Learned estimates of DFT results for possibly hypothetical materials.

Ba₂MnH₆ in Fm3̄m; ML-r2SCAN; electron density of states mass: 4 m_e